ML estimates for materials that may not exist (not simulated directly)

With ML-r2SCAN+rVV10 with HSE06 band edges, we obtain for a film of TiSi (110) [Pnma] on BeO (0001)A [P6_3mc] (remark: this method failed a lab check) an n-SBH of 4.72 eV. With ML-r2SCAN+rVV10, we obtain for a (110)-oriented lanthanum antimonide surface [Fm-3m] a specific surface energy of 0.97 J/m². Calculations on MnHfN [P2_1/m] with ML-DFT (r2SCAN) yield a predicted band gap of 0.00 eV. Calculations on a (312)-oriented Ti4NSi7 surface [I2_12_12_1] with ML-BEEF-vdW, on RPBE's structures yield an E_ads(N) from BEEF-vdW of -1.27 eV. With ML-r2SCAN with HSE06 band edges, we obtain for Ag vacancy in AgHg2AlSe4 [I-42m] (in the growth that favours it most) (remark: further charges may be stable) a midgap formation energy of 0.41 eV. Calculations on a (101)-oriented RbMn2Cr2F11 surface [I4/mmm] (from the bulk band edges) with ML-hybrid DFT (HSE06) yield an ionization potential (IP) of 6.70 eV. Calculations on 1L-ZrSe2 on an Os (0001) electrode with ML-r2SCAN+rVV10 with HSE06 band edges (remark: this method failed a lab check) yield an n-SBH of 0.39 eV. With ML-DFT (r2SCAN), we obtain for Tl3Pt/a-ZrO2 (remark: a learned potential made the glass) a work of separation with slabs frozen at the interface geometry of 0.30 J/m². With ML-r2SCAN+rVV10 with HSE06 band edges, we obtain for a SrTiO3 (100) [Pm-3m]/AlGaAs2 (100) [P-4m2] [zincblende (110)] stack an Ev(SrTiO3) - Ev(AlGaAs2) of -2.79 eV. Calculations on Ti3VZn2 [Cmmm] with ML-DFT (r2SCAN) yield a bulk modulus K of 117 GPa. With ML-DFT (r2SCAN), we obtain for a (11-1)-oriented C6H8KNO4 surface [C2/c] (from the bulk band edges) an ionization potential (IP) of 5.74 eV. Calculations on the Al5C3N (0001) [P6_3/mmc]/LaAlO3 (110) [Pm-3m] interface with ML-r2SCAN+rVV10 (remark: this method failed a lab check) yield a work of separation of 1.02 J/m².